Estimated by a model fitted to DFT

* zinc blende indium(III) phosphide in F4̄3m, Cᵢ-Re_In associate: estimated hybrid DFT (HSE06) complex binding energy (E_F at midgap, > 0 is attractive) 1.14 eV
* monoclinic hafnia, Si_Hf-P_Hf associate: ML-hybrid DFT (HSE06) complex binding energy ((P_Hf–Si_Hf)³⁻ formed from P_Hf⁻ + Si_Hf²⁻, > 0 is attractive) 0.48 eV